Estimated by a model fitted to DFT

estimated HSE06 gives a Cu_Ga substitution paired with lithium in place of one gallium atom in hexagonal GaN a binding energy associated with Cu_Ga(0) + Li_Ga(-1) → Cu_Ga–Li_Ga(-1) of 0.67 eV.
ML-predicted HSE06 gives N substituting for O and Ga occupying one Al site side by side in α-Al2O3 a binding energy of the pair in charge state 0 of 0.15 eV.
ML-HSE06 predicts that one Na atom in place of a host B atom and a single Mg atom replacing B side by side in bulk hexagonal BN has a fixed-charge binding energy (q = -3) of -0.99 eV.
ML-predicted HSE06 predicts that N at a site normally held by Si adjacent to an extra Mn atom between lattice sites in silicon has a binding energy (positive if they attract) (N_Si(-1) + Mn_i(+1) → N_Si–Mn_i(0)) of 2.25 eV.
surrogate HSE06 predicts that the Hf_Zn-Ti_Zn complex in sphalerite (ZnS) has a binding energy at E_F = the conduction band's bottom of -0.37 eV.
ML-HSE06 gives the nearest-neighbour pair of a single La vacancy and one Ni atom in an interstitial position in A-La2O3 an association energy for v_La(-3) + Ni_i(+2) → v_La–Ni_i(-1) of 2.51 eV.
estimated HSE06 gives Sr occupying one Hf site and the W_Hf substitutional defect on neighbouring sites in polar orthorhombic HfO2 a binding energy associated with Sr_Hf(0) + W_Hf(+2) → Sr_Hf–W_Hf(+2) of 0.43 eV.
ML-estimated HSE06 gives a complex of substitutional chlorine on the carbon sublattice and an extra, interstitial beryllium atom in 4H-SiC a binding energy, neutral complex from neutral partners of 1.28 eV.
surrogate HSE06 predicts that Hf on Be's site next to Li on Be's site in wurtzite BeO (P63mc) has a binding energy (positive if they attract) (Hf_Be(+1) + Li_Be(-1) → Hf_Be–Li_Be(0)) of 0.88 eV.
ML-estimated HSE06 predicts that a complex of one Mn atom in place of a host In atom and Zn on the Ga sublattice at nearest-neighbour separation in crystalline InGaZnO4, with Ga and Zn ordered in rows has a fixed-charge binding energy for Mn_In(+1) + Zn_Ga(-1) → Mn_In–Zn_Ga(0) of 0.45 eV.
surrogate HSE06 predicts that the Ge_Si-S_Si pair in SiGe, ordered as zinc blende (the real alloy is random) has a pair binding energy (Ge_Si(0) + S_Si(+1) → Ge_Si–S_Si(+1)) of 0.05 eV.
estimated HSE06 gives a complex of Te substituting for Ge and Zn occupying one Ge site at nearest-neighbour separation in Ge-I a binding energy for all-neutral constituents of 2.95 eV.